Properties predicted by machine learning for possibly hypothetical materials.

Crystal & Symmetry & System & Theory & Result \\
\hline
intermetallic ZrAu3 & P6_3/mmc & (11-24) facet & ML-r2SCAN meta-GGA & surface energy 1.27 J/m^2 \\
lead yttrium tantalum oxide PbY8Ta3O21 & C2 & - & ML-r2SCAN meta-GGA & conduction-band effective mass 4.6 mₑ \\